Predictions of a model fitted to DFT for possibly hypothetical materials (not simulated directly):

Crystal	Theory	Remark	φ<sub>Bn</sub> [eV]
Si (111) covered by TiFe, with Ba segregated at the interface	ML-r2SCAN with HSE06 band edges	this method failed a lab check	0.3